Rough figures, taken from calculations and perturbed at random.

Approximate r²SCAN+rVV10 with HSE06 band edges conduction band offset of SnS2 with respect to WSeTe for a vertical SnS2/WSeTe heterostructure of monolayers (remark: unreliable, as it has next to no gap): about -1.4 eV.
For the energy of segregation per defect of a Σ27(115) CSL boundary in rhodium with an interstitial B atom in void 1, approximate r²SCAN (Ansatz, on a learned potential's structure, mesh ang: 32) yields -1.10 eV.
For a F dopant on an O site paired with a N dopant on an O site in A-lanthanum oxide (remark: the host may rearrange around F_O–N_O(+5); F_O–N_O(+5) may not be converged; F_O–N_O(+3) has rearranged away from the named sites; the host may rearrange around F_O–N_O(+3)), the ε(+3/+5) − Ev at the approximate PBE0 level of theory is about 1.51 eV.
In approximate HSE06 + SOC, the conduction band offset of Si0.5625Ge0.375Sn0.0625 with respect to Ge associated with Ge/Si0.5625Ge0.375Sn0.0625 on Ge(001) is -0.5 eV.
At the approximate r²SCAN with HSE06 band edges level, the Schottky barrier to the conduction band for a C49-TiSi2/GaP(110) stack (remark: this method failed a lab check: a barrier's change between two contacts on one III–V crystal; this method failed a lab check: a barrier's change between two nitrides or other such compounds on Si or Ge) is 1.01 eV.
Within the approximate DFT-r2SCAN approximation, the energy of the highest saddle point for an impurity jump for Zr-vacancy-assisted migration of Zr-site Si in ZrO2 (zirconia) (P2_1/c, monoclinic, -4 charge state) takes the value about 4.3 eV.
As for Sb_Si in the film at the a-Ti0.50Si0.50/Si interface (sample 10, site 1, neighbors: 1 Ti, 3 Si), the electron injection barrier shift with approximate r²SCAN (Ansatz, on VASP's structure, k points: 4) comes out at about -0.16 eV.
